ML-r2SCAN predicts that the point defect Va_{O}^0 in cubic Bi3 In5 O12 (Ia-3d) has a net magnetic moment of the vacancy supercell relative to the pristine supercell of -0.002 Bohr magnetons.
ML-r2SCAN predicts that the point defect Va_{O}^0 in tetragonal Er1 O4 Pt2 (I41/a) (remark: 4f moments left out) has a net magnetic moment of the vacancy supercell relative to the pristine supercell of 0.006 Bohr magnetons.